Estimated by a model fitted to DFT

When cubic LaSe(100)/rhombohedral SrZrN2(10-14) is calculated with surrogate r2SCAN+rVV10 (remark: this method failed a lab check: work of separation), the work per unit area to separate the interface into two free surfaces is 0.75 J/m2.
When cubic Fe(110)/hexagonal Re(10-11) is calculated with surrogate r2SCAN+rVV10, the work per unit area to separate the interface into two free surfaces is 5.28 J/m2.
When Ca(001) deposited on V2C(111) (ζ-Fe2N structure) is calculated with surrogate r2SCAN+rVV10 (remark: this method has passed no lab check, and failed one on pairs that react), the reversible work per unit area to separate the interface into two free surfaces is 2.09 J/m2.
We ran surrogate r2SCAN+rVV10 on hexagonal Sr(10-10)/cubic InAs(111)A (remark: this method failed a lab check: work of separation) and found that its work per unit area to separate the interface into two free surfaces is 1.9 J/m2.
We ran surrogate r2SCAN+rVV10 on Pnma Co2Si(001) on P6/mmm VB2(10-11) and found that its work per unit area to separate the interface into two free surfaces is 3.67 J/m2.
We ran surrogate r2SCAN+rVV10 on cubic Sc3InN(110)/cubic LaMg2(111) and found that its work per unit area to separate the interface into two free surfaces is 1.55 J/m2.
When Heusler Co2MnGe(111)/bcc Nb(110) is calculated with surrogate r2SCAN+rVV10, the work per unit area to separate the interface into two free surfaces is 4.8 J/m2.
We ran surrogate r2SCAN+rVV10 on cubic SrMnO3(100)/orthorhombic Bi2SiO5(100) and found that its work per unit area to separate the interface into two free surfaces is 2.05 J/m2.